Machine-learning estimates (not calculations)

Crystal; Symmetry; Method; Formation energy from the elements [eV per atom]
orthorhombic Tl5SrTiVS8; No. 18; ML-r²SCAN; -1.04